{"formula": "LiV2ZnO4 (lithium vanadium zinc oxide)", "sg": "P6_3/mmc", "xc": "ML-r2SCANh", "static relative permittivity": 19.3}
{"formula": "Pb2BO3Br", "sg": "P321", "case": "N-for-O substitution (N(O))", "xc": "ML-r2SCAN with HSE06 band edges", "remark": "further charges may be stable", "transition level ε(-1/0) measured from the VBM [eV]": 1.57}
{"formula": "CoTa on amorphous SiO2", "xc": "ML-DFT (r2SCAN)", "remark": "a learned potential made the glass; this method failed a lab check", "EWF [eV]": 4.02}
{"formula": "Cu2InAlS4 (copper indium aluminum sulfide)", "sg": "I-42m", "case": "at 300 K", "xc": "ML-DFT (r2SCAN)", "κ_lat without phonon-isotope scattering [W/(m·K)]": 6.9}
{"formula": "Ca3Bi2Se6 (calcium bismuth selenide)", "sg": "R-3m", "xc": "ML-vdW-DF-cx", "ΔH_f [eV/atom]": -1.29}
{"formula": "Y4HfN5 (yttrium hafnium nitride)", "sg": "P-3m1", "xc": "ML-DFT (r2SCAN)", "estimated energy gap [eV]": 0.00}
{"formula": "intermetallic Na13Pb2", "sg": "P-1", "case": "(010) surface plane", "xc": "ML-DFT (r2SCAN)", "E_vac − E_F [eV]": 2.63}
{"formula": "P63/mmc GaS(0001) on Fd-3m Ge(110)", "xc": "ML-r2SCAN+rVV10 with HSE06 band edges", "valence-band edge of GaS above that of Ge [eV]": -1.51}
{"formula": "YMnGaO5 (yttrium manganese gallium oxide)", "sg": "Pc", "xc": "ML-hybrid DFT (HSE06)", "high-frequency relative permittivity": 4.93}
{"formula": "Cr23P7PtN8", "sg": "P2/m", "xc": "ML-DFT (r2SCAN)", "estimated energy gap [eV]": 0.00}
{"formula": "single-layer SnO on a CuZn(110) electrode", "xc": "ML-r2SCAN+rVV10", "unrelaxed work of separation W_sep [J m-2]": 0.91}
{"formula": "Ca5Ag3/Si(111) Schottky contact, with interfacial Ca", "xc": "ML-r2SCAN with HSE06 band edges", "remark": "this method failed a lab check", "barrier height Φ_Bn [eV]": 0.47}
{"formula": "Hf4GaN2 (hafnium gallium nitride)", "sg": "Cmcm", "xc": "ML-DFT (r2SCAN)", "unscreened plasma frequency [eV]": 3.47}
{"formula": "Cr6Hg3Se9S4", "sg": "P21", "case": "(100) surface", "xc": "ML-DFT (r2SCAN)", "γ_surf [J m-2]": 0.37}
{"formula": "CdZn2Se3", "sg": "Cc", "case": "F on Se's site", "xc": "an ML model of the study of a defect (r2SCAN+rVV10, against HSE06's band edges)", "remark": "further charges may be stable", "defect formation energy at mid-gap under the most favorable growth conditions [eV]": 1.01}
{"formula": "bilayer Ru2SiTe4", "xc": "ML-r2SCAN+rVV10", "remark": "this method failed a lab check", "W_sep [J m-2]": 0.420}
{"formula": "RbLuO2(10-14)/TaON(100)", "xc": "ML-r2SCAN+rVV10 with HSE06 band edges", "valence-band edge of RbLuO2 above that of TaON [eV]": 0.50}
{"formula": "a-SiMgON (31.8 at.% Si, 3.9 at.% Mg, 57.9 at.% O and 6.4 at.% N)", "xc": "ML-DFT (r2SCAN)", "remark": "a learned potential made the glass", "total dielectric constant (electronic + ionic)": 4.83}
{"formula": "amorphous SiO2/HfO2 with an oxide layer of 75% La and 25% Gd", "xc": "ML-DFT (r2SCAN)", "remark": "a learned potential made the glass; this method failed a lab check; the HfO2 is largely crystalline", "change in threshold voltage [V]": -0.608}
{"formula": "intermetallic FeRuPtBi", "sg": "Pmn2_1", "case": "(012) surface plane", "xc": "ML-DFT (r2SCAN)", "γ_surf [J m-2]": 0.81}
{"formula": "WSn6O10F10", "sg": "P-43m", "xc": "ML-DFT (r2SCAN)", "ε_elec from r2SCAN": 3.14}
{"formula": "SrFeGa", "sg": "P-62m", "xc": "ML-r2SCAN, quasi-harmonic to first order", "r2SCAN-calculated average linear thermal expansivity at T = 300 K [ppm/°C]": 17.3}
{"formula": "NbH2 on 4H-SiC(0001)", "xc": "ML-DFT (r2SCAN)", "interface energy per unit area [J m-2]": 1.25}
{"formula": "ZnIn2Se4", "sg": "I-4", "case": "Mg on In's site", "xc": "ML-r2SCAN with HSE06 band edges", "remark": "further charges may be stable", "transition level ε(-1/0) measured from the VBM [eV]": 0.26}